Surrogate-model predictions

1. quartz-type GeO2, complex of substitutional Al on the Ge sublattice and Si on the O site: ML-estimated HSE06 complex binding energy for total charge +5 4.61 eV
2. AlAs, Ru atom at an interstitial site carrying total charge 0, zinc-blende: estimated r2SCAN diffusion barrier 1.07 eV
3. monoclinic ZrO2 [P21/c], Ba_Zr-F_i pair: ML-HSE06 (remark: shallow levels aren't counted) transition level above valence band (-1/-3) 2.28 eV
4. 3C-SiC, As_C-Ti_C pair: estimated HSE06 binding energy (Fermi level at mid-gap) 0.01 eV
5. c-Si, Pd_Si-Cl_i complex: ML-estimated HSE06 energy lowering upon pairing, Pd_Si(-1) + Cl_i(0) → Pd_Si–Cl_i(-1) 1.34 eV
6. crystalline InGaZnO4, with Ga and Zn ordered in rows, Zr_Zn substitutional defect in the first coordination shell of K occupying one Ga site: estimated HSE06 (remark: shallow levels aren't counted) +1/0 level, VBM-referenced 0.75 eV
7. cubic Y2O3 [Ia-3], P_Y-Si_Y complex: surrogate HSE06 binding energy (positive if they attract) (P_Y(+2) + Si_Y(+1) → P_Y–Si_Y(+3)) 0.83 eV
8. zincite (ZnO), single Re atom replacing Zn and a single Si atom replacing O on neighbouring sites: ML-estimated HSE06 pair binding energy (Re_Zn(+2) + Si_O(0) → Re_Zn–Si_O(+2)) 0.91 eV
9. zinc-blende ZnTe, one Ge atom in place of a host Zn atom as a nearest neighbour of a single Br atom replacing Te: ML-estimated HSE06 (remark: shallow levels aren't counted) energy of the +3/+1 transition above the valence band top 0.23 eV
10. monoclinic HfO2, Se on O's site next to interstitial Na: ML-estimated HSE06 energy lowering upon pairing, Se_O(+2) + Na_i(+1) → Se_O–Na_i(+3) -0.19 eV
11. ZB InP, P_In-Co_i complex: ML-predicted HSE06 energy lowering upon pairing, P_In(+2) + Co_i(+1) → P_In–Co_i(+3) -0.59 eV
12. α-quartz SiO2, N_i defect adjacent to substitutional As on the Si site: surrogate HSE06 (remark: shallow levels aren't counted) ε(+2/+1) − E_V 0.72 eV